Estimated by a model fitted to DFT

| compound | system | functional | fixed-charge binding energy (q = +2) [eV] |
|---|---|---|---|
| bixbyite In2O3 | Al on In's site next to Be on In's site | ML-predicted HSE06 | 0.36 |